ML estimates for known or invented materials (not first-principles results).

[ML-r²SCAN] Fr2BaF4 (space group I4/mmm): mean electron mass = 0.44 m_e
[ML-r2SCAN+rVV10 with HSE06 band edges] cubic LaZn (100)/cubic Mg2Ge (111) interface (remark: this method failed a lab check): electron barrier = 0.04 eV
[ML-HSE06] K2Ga6Ge3Te14 (space group P-3m1): estimated band gap = 1.08 eV
[ML-r²SCAN] SrNi3Sb2 (space group C2/m): energy of formation = -0.45 eV/atom
[ML-r²SCAN] Pr3Os6Ge5 (space group Immm) (remark: 4f levels left out): estimated band gap = 0.00 eV
[ML-r²SCAN] Sc5Rh2Ga4 (space group P4/n), (001) surface: work function = 3.68 eV
[ML-DD-RSH-CAM] Bi2AsS2 (space group C2/m), S-site Zr (remark: further charges may be stable): transition level above valence band (+1/0) = 0.45 eV
[ML-r2SCAN+rVV10] amorphous Si-In-O (cation ratio Si:In = 95:5) (remark: a learned potential made the glass): density = 2.40 g/cm³
[ML-r2SCAN+rVV10 with HSE06 band edges] Fm-3m Pd(100) on I-42d AgInTe2(110) (remark: this method failed a lab check): electron barrier = 0.08 eV
[an ML model of a dielectric-dependent hybrid with spin–orbit coupling] β-AlIn0.25Ga0.75O3/β-Al0.5In0.5GaO3 on β-AlIn0.25Ga0.75O3(010) (remark: this method failed a lab check): electron barrier from the first layer into the second = -0.75 eV
[ML-r²SCAN] Er2HfSeS4 (space group Pnma), (010) surface (remark: 4f levels left out): ionization energy = 6.33 eV
[ML-r²SCAN] La8Sb4Pd7Pt (space group R-3c): plasma frequency = 1.43 eV
[ML-r²SCAN] Rb3IrO3 (space group P213) (remark: without LO-TO splitting): top optical phonon = 743 cm-1
[an ML model of a dielectric-dependent hybrid with spin–orbit coupling] LaAl0.5Sc0.5O3/KNbO3 on K0.5Ag0.5TaO3(001) (remark: this method failed a lab check): hole barrier from the first layer into the second = -0.12 eV
[ML-r²SCAN] AgDyO2 (space group Cmcm) (remark: without LO-TO splitting): top optical phonon = 600 cm-1
[ML-r²SCAN] Sc10Ga3Pd3 (space group P-62m): energy of formation = -0.64 eV/atom
[ML-r²SCAN] W(Hg) alloy at 700 K: free energy of segregation to grain boundaries = -1.75 eV
[an ML model of a dielectric-dependent hybrid with spin–orbit coupling] interface of β-AlxIn1−xGaO3 (x = 0.5) with β-AlGaO3, coherently strained to (010)-oriented β-Ga2O3 (remark: this method failed a lab check): hole barrier from the first layer into the second = 0.22 eV
[ML-r²SCAN] amorphous Ge-As-Se (36 at.% As and 24 at.% Se, balance Ge) (remark: a learned potential made the glass): static dielectric constant = 19.2
[ML-HSE06 with spin–orbit coupling] interface of Si1−xGex (x = 0.15625) with Si1−xGex (x = 0.4375), coherently strained to (110)-oriented Si (remark: this method failed a lab check): electron barrier from the first layer into the second = 0.07 eV
[ML-r2SCAN with HSE06 band edges] La3In on c-BN(110) (remark: this method failed a lab check): electron barrier = 2.57 eV
[ML-r²SCAN] Zn16TiSi15N32 (space group P1): mean electron mass = 1.60 m_e
[ML-r²SCAN] Ca2Ag6Sn (space group C2/m), (20-3) face: surface energy = 0.80 J/m2
[ML-r2SCAN+rVV10 with HSE06 band edges] Fm-3m LiH(100) on I41/amd ScVO4(100): valence offset (film less substrate) = 2.83 eV